Within ML-r2SCAN with HSE06 band edges, Ti3Sb/Ge(001) (remark: this method failed a lab check) is found to have a ΦBn of 0.49 eV.
Within ML-r2SCAN+rVV10, LaOBr(001) [P4/nmm] on top of PbS(100) [Fm-3m] (remark: this method failed a lab check) is found to have a W_sep of 0.31 J/m².
A neutral O vacancy in La8Cu3O16 (space group P1) (O-rich) was studied in ML-r²SCAN, where its E_f equals 1.42 eV.
As2Co2La2Mn3Sb2 (space group P3m1) was studied in ML-r²SCAN, where its predicted VBM–CBM gap equals 0.00 eV.
Within ML-r²SCAN, AsAu2Sn (space group R-3m) is found to have an intraband plasma frequency of 8.20 eV.
AgLuMgS3 (space group C2/m) was studied in ML-r2SCANh, where its ε(0) equals 19.2.
Within ML-r²SCAN, Hf5N8Y3 (space group I4/mmm) is found to have a bulk modulus B of 236 GPa.
Within ML-PBEsol, BiHfMg (space group F-43m) is found to have a bulk modulus B of 66 GPa.
Within ML-HSE06 on a learned potential's paths, Se_{i} migration in CdMg2SSe2 (space group Cmc2_1) (path: the easiest) is found to have a migration barrier of 0.49 eV.
BrN2OP4S2 (space group P2_1) was studied in ML-r2SCAN+rVV10, where its effective mass of a hole (m*h) equals 3.11 m0.
Within ML-BEEF-vdW, on RPBE's structures, the (0001) surface of CoSe (space group R-3m) is found to have a ΔE_ads of O* (DFT, BEEF-vdW) of 2.34 eV.
CoO6ScSr3 (space group P1) (for T = 300 K) was studied in ML-r2SCAN+U, where its lattice thermal conductivity without isotope scattering equals 6.6 W/m·K.
Within ML-r²SCAN, HfB2 on InP(110) is found to have an interfacial energy of 1.72 J/m².
Within ML-r²SCAN, Al2CS (space group I-42d) is found to have an average LTC at 300 K excluding isotope scattering, from r2SCAN Boltzmann transport calculations of 62 W/m·K.
the Sc(10-10)/1L MoSi2N4 contact was studied in ML-r2SCAN+rVV10 with HSE06 band edges (remark: this method failed a lab check), where its ΦBn equals -0.13 eV.
amorphous silicon zinc boron oxide (Zn/(Si+Zn+B) = 0.1, B/(Si+Zn+B) = 0.06) was studied in ML-r2SCAN+rVV10 (remark: a learned potential made the glass), where its formation energy relative to the pure elements equals -2.84 eV/atom.
Within an ML model of a dielectric-dependent hybrid+SOC, the β-AlGaO3/β-AlInxGa1−xO3 (x = 0.25) interface on a (001) β-Al1.25In0.25Ga0.5O3 substrate (remark: this method failed a lab check) is found to have a ΔEc (β-AlIn0.25Ga0.75O3 relative to β-AlGaO3) of -0.42 eV.
a (100)-oriented CoC5H5O4FS·3H2O surface (space group P2_1) was studied in ML-r2SCAN+rVV10, where its ionisation energy equals 5.24 eV.
Within ML-r2SCAN+rVV10, amorphous tellurium silicon zirconium tin oxide (Zr/(Te+Si+Zr+Sn) = 0.21, Si/(Te+Si+Zr+Sn) = 0.2, Sn/(Te+Si+Zr+Sn) = 0.04) (remark: a learned potential made the glass) is found to have a formation energy relative to the pure elements of -2.01 eV/atom.
Thallium incorporated on the lead sublattice in O15Pb5TiZr4 (space group Cm) (at the chemical potential limit most favorable to the defect) was studied in ML-r2SCAN with HSE06 band edges (remark: further charges may be stable), where its formation energy with the Fermi level at midgap equals -0.21 eV.
Si0.21875Ge0.78125/Si0.625Ge0.375 on Si0.25Ge0.75(001) was studied in ML-HSE06+SOC (remark: this method failed a lab check), where its ΔEv (Si0.21875Ge0.78125 relative to Si0.625Ge0.375) equals 0.25 eV.
Within ML-r2SCAN+rVV10, Ni3Se2(10-11) [R32] on top of HfB2(10-11) [P6/mmm], fit 3 (remark: this method failed a lab check) is found to have a W_sep of 2.15 J/m².
amorphous hafnium titanium silicon oxide (Ti/(Hf+Ti+Si) = 0.35, Si/(Hf+Ti+Si) = 0.24) was studied in ML-r2SCAN+rVV10 (remark: a learned potential made the glass), where its formation energy relative to the pure elements equals -3.38 eV/atom.
a film of largely disordered W3Y on ZrO2, interfacial oxygen 4.5 nm⁻² was studied in ML-r²SCAN (remark: a learned potential made the glass; this method failed a lab check), where its effective work function equals 3.60 eV.
Within ML-r2SCAN with HSE06 band edges, an indium antisite on the magnesium site in AsInMg2N4 (space group Pmn2_1) (remark: further charges may be stable) is found to have a (+/0) level relative to the valence band maximum of 2.84 eV.
Within ML-r2SCAN+rVV10, a (113)-oriented AsGe2In surface (space group Pmm2) is found to have a WF of 4.57 eV.
Within ML-r2SCAN+rVV10 with HSE06 band edges, the CuAlTe2(110) [I-42d]/La2Hf2O7(110) [Fd-3m] heterojunction is found to have a ΔEv (CuAlTe2 relative to La2Hf2O7) of 2.89 eV.
Within ML-r²SCAN, InB5O8(OH)2 (space group C2) is found to have an optical dielectric constant of 3.11.
Within ML-r²SCAN, a (101)-oriented FeSbSe4 surface (space group P-42_1m) is found to have a γ_surf of 0.17 J/m².
Within ML-r2SCAN with HSE06 band edges, Sc5Si3/diamond(110) (remark: this method failed a lab check) is found to have a ΦBn of 4.27 eV.
Within ML-r2SCAN+rVV10, LaO6Rb3Sb2 (space group P-3m1) is found to have an effective mass of electrons of 1.09 m0.
Within ML-HSE06, AgBi2TeO3 (space group R-3m) is found to have a predicted VBM–CBM gap of 0.00 eV.